At the ML-DFT (r2SCAN) level, Cu2MgO4 [I41/amd] (remark: without LO-TO splitting) shows a maximum zone-center phonon frequency (no LO-TO splitting) of 687 cm^-1.